Output of a DFT surrogate for real and hypothetical materials:

formula	space group	system	functional	formation energy [eV]
WCrCa<sub>2</sub>O<sub>6</sub>	I4/m	neutral vacant O site, O-rich	ML-DFT (r2SCAN)	5.7